Compound	Symmetry	Theory	Formation enthalpy [eV per atom]
K5RhO4	C2/m, #12	ML-r²SCAN	-1.25
DyPtSb	F-43m	ML-r2SCANh	-1.44
YPt2Au	P4/mmm	ML-r²SCAN	-0.97
ScZr2Zn	P4/mmm, #123	ML-r²SCAN	-0.14
MgNb2Sn	P4/mmm, #123	ML-r²SCAN	-0.10
SrAg3ZnTa3O12	R-3	ML-r²SCAN	-2.16
Ni7SnAs2	I4/mmm, #139	ML-r²SCAN	-0.17
NbReO6	R3, #146	ML-r²SCAN	-2.18